Predictions of a model fitted to DFT for possibly hypothetical materials:

When orthorhombic SrH2 in Pnma, #62 is calculated with ML-DFT (r2SCAN), the hole eff. mass (c direction) is 1.99 m0.
We ran ML-r2SCAN+rVV10 on orthorhombic HgBeS2 in Pnma, #62 and found that its hole eff. mass (c direction) is 1.72 m0.
When orthorhombic YMgTiS4 in Imma, #74 is calculated with ML-DFT (r2SCAN), the hole eff. mass (c direction) is 5.2 m0.
When Li2CoBr4 in I-42m is calculated with ML-r2SCAN+U+rVV10, the hole eff. mass (c direction) is 3.8 m0.
We ran ML-r2SCAN+U on orthorhombic MgFePtO4 in Imma, #74 and found that its hole eff. mass (c direction) is 5.5 m0.
When Tl2CdSnBr6 in Amm2 is calculated with ML-r2SCAN+rVV10, the hole eff. mass (c direction) is 1.43 m0.
We ran ML-r2SCAN+rVV10 on AgInTeSe in I212121 and found that its hole eff. mass (c direction) is 0.49 m0.
We ran ML-DFT (r2SCAN) on tetragonal TeMgO4 in I41md, #109 and found that its hole eff. mass (c direction) is 2.55 m0.
When tetragonal Ag2KOBr in P4/mmm, #123 is calculated with ML-r2SCAN+rVV10, the hole eff. mass (c direction) is 1.05 m0.
When rhombohedral AgBiSe2 in R-3m, #166 is calculated with ML-r2SCAN+rVV10, the hole eff. mass (c direction) is 0.35 m0.
We ran ML-r2SCAN+U+rVV10 on tetragonal K3CoCl5 in I4/mcm, #140 and found that its hole eff. mass (c direction) is 5.4 m0.
We ran ML-r2SCAN+U on monoclinic Na3Mn4Al3PtO13 in Pm, #6 and found that its hole eff. mass (c direction) is 4.7 m0.
When tetragonal Rb3CoBr5 in I4/mcm, #140 is calculated with ML-r2SCAN+U+rVV10, the hole eff. mass (c direction) is 4.5 m0.
When Li2Zn2O(SO4)2 in P42 is calculated with ML-DFT (r2SCAN), the hole eff. mass (c direction) is 6.9 m0.
We ran ML-r2SCAN+rVV10 on orthorhombic Na2GeBr4 in Fdd2, #43 and found that its hole eff. mass (c direction) is 2.96 m0.
When orthorhombic BiMgTiS4 in Imma, #74 is calculated with ML-DFT (r2SCAN), the hole eff. mass (c direction) is 2.76 m0.